Surrogate-model predictions

Formula & Space group & Case & Theory & Result \\
\hline
diamond cubic Si & Fd-3m & extra Be atom between lattice sites directly beside Sn occupying one Si site & surrogate HSE06 & binding energy of the complex formed via Sn_Si(0) + Be_i(+2) → Sn_Si–Be_i(+2) 0.1 eV \\
crystalline InGaZnO4, with Ga and Zn ordered in rows & - & La on Ga's site next to interstitial Be & estimated HSE06 & binding energy (positive if they attract) (Fermi level at the conduction band's bottom) 0.22 eV \\
3C-SiC & F-43m & As replacing a C atom paired with substitutional Cl on the C sublattice & ML-predicted HSE06 & binding energy for E_F pinned at mid-gap -1.14 eV \\
bulk hexagonal BN & - & Br substituting for N with a single Ti atom replacing B as its nearest neighbour & ML-HSE06 & binding energy of the pair in charge state +2 1.11 eV \\
HfZrO4 & Pc & N atom occupying an O site next to substitutional Na on the Hf sublattice, an ordered alloy & estimated HSE06 & stabilization energy of the pair in N_O(+3) + Na_Hf(-3) → N_O–Na_Hf(0) 2.57 eV \\
zircon (ZrSiO4) & - & complex of an extra Be atom between lattice sites and an interstitial Cr atom at nearest-neighbour separation & estimated HSE06 & binding energy of the pair in charge state -1 0.88 eV \\
cubic GaAs & - & O_As-W_Ga pair & ML-estimated HSE06 & binding energy (positive if they attract) (O_As(-1) + W_Ga(0) → O_As–W_Ga(-1)) 1.04 eV \\
hexagonal GaN & - & complex of Ca replacing a Ga atom and Ge on the Ga site & surrogate HSE06 & neutral binding energy 3.27 eV \\